{"formula": "Sc2NiIn3", "sg": "P21/m", "case": "(001) surface", "xc": "ML-RPBE", "Ead of H using RPBE [eV]": -0.13}
{"formula": "Zr10ScCrIn6B3C", "sg": "Pmm2", "case": "(010) surface", "xc": "ML-RPBE", "NH adsorption energy using the revised PBE functional of Hammer, Hansen and Nørskov [eV]": -1.23}
{"formula": "Ra3BiRu2O9", "sg": "P63/mmc", "case": "(10-11) surface", "xc": "ML-r2SCAN meta-GGA", "H adsorption energy (r2SCAN) [eV]": -1.04}
{"formula": "HfTa2N2", "sg": "P63/mmc", "case": "(20-23) surface", "xc": "ML-r2SCAN meta-GGA", "O adsorption energy (r2SCAN) [eV]": -3.29}
{"formula": "(111) cubic Co2FeW surface", "sg": "Fm-3m", "xc": "ML-RPBE", "Ead of H using RPBE [eV]": -0.57}
{"formula": "SmPt4Al", "sg": "F-43m", "case": "(100) surface", "xc": "ML-r2SCAN meta-GGA", "O adsorption energy (r2SCAN) [eV]": -1.04}
{"formula": "(10-10) hexagonal AlLiSi3C4 surface", "sg": "P6_3mc", "xc": "ML-RPBE", "Ead of C using RPBE [eV]": 2.65}
{"formula": "(112) tetragonal Ir2In3La8Sr8Ba2 surface", "sg": "P-4m2", "xc": "ML-r2SCAN meta-GGA", "H adsorption energy (r2SCAN) [eV]": -0.98}
{"formula": "(100) monoclinic Y5GaO9 surface", "sg": "C2/m", "xc": "an ML model of the study of adsorption in HSE06 (starting from r2SCAN's structures)", "adsorption energy E_ads of H2O calculated with the HSE06 hybrid functional [eV]": -0.93}
{"formula": "NiTeO4", "sg": "P21/c", "case": "(11-1) surface", "xc": "an ML model of the study of adsorption in HSE06 (starting from r2SCAN's structures)", "adsorption energy E_ads of NH3 calculated with the HSE06 hybrid functional [eV]": -1.61}
{"formula": "(103) tetragonal Ni2CaSi2 surface", "sg": "I4/mmm", "xc": "ML-RPBE", "Ead of N using RPBE [eV]": -0.35}
{"formula": "(121) orthorhombic Cu3Ni5 surface", "sg": "Immm", "xc": "ML-RPBE", "Ead of O using RPBE [eV]": 0.27}
{"formula": "Hf4Zr4Ta2Mo2C3N8", "sg": "P-1", "case": "(001) surface", "xc": "an ML model of the study of adsorption in HSE06 (starting from r2SCAN's structures)", "hybrid-DFT (HSE06) adsorption energy for *H [eV]": -0.25}
{"formula": "(210) tetragonal Cu2V3 surface", "sg": "P-4m2", "xc": "an ML model of the study of adsorption in HSE06 (starting from r2SCAN+rVV10's structures)", "hybrid-DFT (HSE06) adsorption energy for *S [eV]": -3.38}
{"formula": "(10-10) 6H-perovskite Ir2Ba3LiO9 surface", "xc": "ML-RPBE", "Ead of C using RPBE [eV]": 3.51}
{"formula": "(100) cubic V4SbSe8 surface", "sg": "F-43m", "xc": "an ML model of the study of adsorption in HSE06+D4 (starting from r2SCAN's structures)", "adsorption energy ΔE_N calculated with HSE06+D4 [eV]": 0.86}
{"formula": "(110) orthorhombic FeGa5Nb9N21 surface", "sg": "Pbam", "xc": "an ML model of the study of adsorption in HSE06 (starting from r2SCAN's structures)", "hybrid-DFT (HSE06) adsorption energy for *S [eV]": -0.64}
{"formula": "(210) orthorhombic Ga2Sr2Se5 surface", "sg": "Pna2_1", "xc": "an ML model of the study of adsorption in HSE06+D4 (starting from r2SCAN+rVV10's structures)", "E_ads of CO (HSE06+D4) [eV]": -0.48}
{"formula": "(102) tetragonal Bi2MgBa surface", "sg": "P4/nmm", "xc": "an ML model of the study of adsorption in HSE06+D4 (starting from r2SCAN's structures)", "adsorption energy ΔE_S calculated with HSE06+D4 [eV]": -1.17}
{"formula": "(11-1) monoclinic Pb3AgBa3 surface", "sg": "C2/m", "xc": "an ML model of the study of adsorption in HSE06+D4 (starting from r2SCAN+rVV10's structures)", "E_ads of HCOO (HSE06+D4) [eV]": -2.94}
{"formula": "(110) tetragonal CuAg5Mg2B2 surface", "sg": "P4/mbm", "xc": "ML-RPBE", "Ead of C using RPBE [eV]": 3.05}
{"formula": "(0001) hexagonal Ga2Ir3Ba surface", "sg": "P6/mmm", "xc": "ML-r2SCAN meta-GGA", "H adsorption energy (r2SCAN) [eV]": -0.95}
{"formula": "NbCo5", "sg": "P4/mmm", "case": "(001) surface", "xc": "ML-RPBE", "Ead of H using RPBE [eV]": -0.45}
{"formula": "Sc3Ge4Mo21N7", "sg": "C2", "case": "(100) surface", "xc": "ML-RPBE", "CH3 adsorption energy using the revised PBE functional of Hammer, Hansen and Nørskov [eV]": 0.14}